These notes report only estimates from a machine-learned model of what the named methods would give, not calculations or measurements. Some random noise has been added.

Going by ML-estimated r2SCAN, the interfacial work of separation (both surfaces relaxed, impurity retained by the one that binds it more strongly) for a layer of Sn(100) on a substrate of lithiophosphate-type Li3PO4(110) with N at a dose of 3.5e14 cm^-2 sandwiched between them (remark: not checked against measurements) should be 0.0 J/m2.
Going by ML-estimated r2SCAN, the relaxed separation energy per unit area for a film of Re(0001) on rock salt-type TiC(110) with 7.6e14 F atoms per square centimetre at the interface (remark: not checked against measurements) should be 1.16 J/m2.
Density functional theory with ML-estimated r2SCAN puts the relaxed work of separation for LaAlO3(10-10) (rhombohedral perovskite structure) covered first with 2.9e14 atoms/cm² of N and then with NiAl(110) (remark: not checked against measurements) at 0.86 J/m2.
Turning to the Nb(110)-on-YB-ended YB2(11-21) (aluminium diboride structure) interface carrying an amount of N equivalent to 0.83 ML (remark: this method has passed no lab check, and failed one on pairs that react), the ML-estimated r2SCAN+rVV10 interfacial work of separation amounts to about 2.9 J/m².
Estimated relaxed film-substrate work of separation for Sn(100) on rock salt-type TaN(110) with an amount of Cl equivalent to 1/2 ML between them (remark: not checked against measurements) (ML-estimated r2SCAN): 0.1 J/m².
Our ML-estimated r2SCAN estimate of the relaxed separation work (lower of the values for leaving the impurity on the film or on the substrate) for an interface holding 3.2 Al atoms per square nanometre between Co(0001) and SiO2(0001) (quartz structure) (remark: not checked against measurements) is 0.2 J/m².
For W(110) bonded to CaZrO3(001) (orthorhombic perovskite structure) with 7.6 atoms of Si per square nanometre in between (remark: this method failed a lab check: a work of adhesion's change between two substrates), ML-estimated r2SCAN+rVV10 gives the work of separation (relaxed, with the impurity staying on whichever surface gives the lower energy) as 1.7 J/m2.
If you need the relaxed work of adhesion for an overlayer of Ir(111) on rock salt-type SrO(110) with 0.47 ML of B at the buried interface (remark: not checked against measurements), ML-estimated r2SCAN gives about 3.41 J/m².
With exchange and correlation described by ML-estimated r2SCAN, the work of separation after relaxation for rock salt-type HfC(001) coated with Y(0001), with a sheet density of 2.8e14 F atoms per cm² at the boundary (remark: not checked against measurements) is about 2.17 J/m².
Evaluating the work of separation after relaxation for RuAl(110)/TaB(111) (CrB structure) with 3/4 ML of C between film and substrate (remark: this method has passed no lab check, and failed one on pairs that react) with ML-estimated r2SCAN+rVV10 gives 3.4 J/m².
The value we adopt for the ML-estimated r2SCAN interfacial work of separation of TiN(001) deposited over S at an areal density of 9.3 nm^-2 on Al-ended V2AlC(0001) (211 MAX structure) (remark: not checked against measurements) is 0.9 J/m².
